Machine-learning estimates, not calculations

crystal & method & remark & work of separation [J/m²] \\
\hline
hexagonal CdSe(0001)B grown on hexagonal CdS(0001)B & ML-estimated r²SCAN+rVV10 & - & 1.05 \\
Re(0001) on Zr-terminated aluminium diboride-type ZrB₂(0001) & ML-estimated r²SCAN+rVV10 & this method has passed no lab check, and failed one on pairs that react & 4.93 \\
hexagonal LaGa₂(10-12) grown on cubic Mg₂Ge(110) & ML-estimated r²SCAN+rVV10 & this method failed a lab check: work of separation & 1.43 \\
fluorite CaF₂(110) grown on orthorhombic CaSO₄(100) & ML-estimated r²SCAN+rVV10 & - & 0.47 \\
trigonal BaMg₂Bi₂(10-11) grown on monoclinic As₂Te₃(001) & ML-estimated r²SCAN+rVV10 & - & 0.49 \\
defect chalcopyrite ZnAl₂Te₄(100) grown on 2H-AgAlO₂(10-10) & ML-estimated r²SCAN+rVV10 & - & 0.29 \\
hexagonal ZnO(0001)A grown on cubic BP(111)B & ML-estimated r²SCAN+rVV10 & - & 3.75 \\
cubic YMg(100) grown on orthorhombic SiSe₂(010) & ML-estimated r²SCAN+rVV10 & this method failed a lab check: work of separation & 2.95 \\
Fm-3m Au(110) on P-3m1 Ac2O3(01-11) & ML-estimated r²SCAN+rVV10 & this method failed a lab check: work of separation & 1.37 \\
tetragonal Ni₂B(110) grown on delafossite PtCoO₂(01-12) & ML-estimated r²SCAN+rVV10 & - & 2.75 \\
Chevrel-phase Mo₃Te₄(10-11) grown on tetragonal K₂PtCl₄(001) & ML-estimated r²SCAN+rVV10 & this method failed a lab check: work of separation & 0.38 \\
P-3m1 SiTe2(0001) on P63/mmc MoS2(0001) & ML-estimated r²SCAN+rVV10 & this method failed a lab check: work of separation & 0.3 \\
kagome CoSn(0001) grown on trigonal SrMg₂As₂(0001) & ML-estimated r²SCAN+rVV10 & this method failed a lab check: work of separation & 1.44 \\
rhombohedral MoB₂(10-14) grown on hexagonal PdTe(10-10) & ML-estimated r²SCAN+rVV10 & - & 1.63 \\
fcc Ag(110) grown on tetragonal TiAl₃(001) & ML-estimated r²SCAN+rVV10 & - & 2.35 \\
marcasite-type CuSe₂(010) grown on cubic TiC(100) & ML-estimated r²SCAN+rVV10 & - & 0.99 \\